Estimates for ideal, clean interfaces

| compound | functional | remark | ideal work of separation (W_sep) [J m-2] |
|---|---|---|---|
| YZn(111)/InGaSb2(100) [zincblende (110)] | ML-r²SCAN+rVV10 | this method failed a lab check: work of separation | 2.22 |
| HfMo2(110)/ScNiSb(110) | ML-r²SCAN+rVV10 | this method failed a lab check: work of separation | 3.13 |
| Pm-3m YbIn(100) on I4/mmm TiGa3(112) | ML-r²SCAN+rVV10 | - | 2.13 |
| Ba2ZrO4(001)/KAuO2(010) | ML-r²SCAN+rVV10 | - | 0.34 |
| NdOBr(001)/BiOCl(001) | ML-r²SCAN+rVV10 | - | 0.46 |
| WTe2(001)/Y4C5(100) | ML-r²SCAN+rVV10 | - | 1.05 |
| SrSn(010)/CaSb2O6(10-11) | ML-r²SCAN+rVV10 | this method failed a lab check: work of separation | 1.6 |
| I4/mmm Gd2BiO2(101) on Pm-3m NiAl(110) | ML-r²SCAN+rVV10 | - | 1.21 |
| Cmc21 BaZnF4(010) on R-3m Ca2AsI(10-14) | ML-r²SCAN+rVV10 | - | 0.72 |
| Mo2GaC(0001)/Ir(111) | ML-r²SCAN+rVV10 | - | 6.04 |
| hexagonal CdSe(10-10)/B(10-11) | ML-r²SCAN+rVV10 | - | 1.56 |
| I4/m Nb4N5(100) on Fm-3m NdTe(100) | ML-r²SCAN+rVV10 | - | 1.87 |
| NiGe(001)/BaAg5(11-21) | ML-r²SCAN+rVV10 | - | 2.03 |
| NbSe2(0001)/bcc W(111) | ML-r²SCAN+rVV10 | - | 2.29 |
| TaS2(0001)/SrSn(111) | ML-r²SCAN+rVV10 | - | 1.31 |
| TbN(100)/cubic ZnS(100) | ML-r²SCAN+rVV10 | - | 1.12 |
| I41/amd Sn(110) on Pnma YF3(010) | ML-r²SCAN+rVV10 | this method failed a lab check: work of separation | 0.28 |
| Ga(100)/TaN(10-11) [P-6m2] | ML-r²SCAN+rVV10 | - | 3.21 |
| P63/mmc Na3P(0001) on P-6m2 GaSe(0001) | ML-r²SCAN+rVV10 | - | 0.31 |
| CoPt(100)/AlSb(110) | ML-r²SCAN+rVV10 | this method failed a lab check: work of separation | 2.4 |
| CuAl2(101)/Ca3WO6(10-1) | ML-r²SCAN+rVV10 | this method failed a lab check: work of separation | 1.62 |
| Fm-3m Ag(111) on P63/mmc Lu(10-10) | ML-r²SCAN+rVV10 | - | 2.65 |
| R-3m MoB2(10-14) on Fm-3m Pd(100) | ML-r²SCAN+rVV10 | - | 4.13 |
| Sr3SnO(100)/TiAlN2(110) [rock salt (100)] | ML-r²SCAN+rVV10 | - | 0.96 |
| Sr4As2O(101)/KLaS2(0001) | ML-r²SCAN+rVV10 | - | 0.67 |
| B13C2(0001)/AlPO4(0001) | ML-r²SCAN+rVV10 | this method failed a lab check: work of separation | 2.2 |
| Ti3SiC2(0001)/Sr2B2O5(100) | ML-r²SCAN+rVV10 | this method failed a lab check: work of separation | 1.16 |
| Pm-3n V3Sb(110) on I4/mcm Pt3Ge(112) | ML-r²SCAN+rVV10 | - | 5.68 |
| Sn(110)/bcc W(110) | ML-r²SCAN+rVV10 | - | 3.2 |
| Y6WO12(10-11)/RbSmS2(0001) | ML-r²SCAN+rVV10 | - | 0.43 |
| LaSe(100)/V3B2(201) | ML-r²SCAN+rVV10 | - | 2.07 |
| Zr3Te(101)/Sc2C(0001) | ML-r²SCAN+rVV10 | - | 2.23 |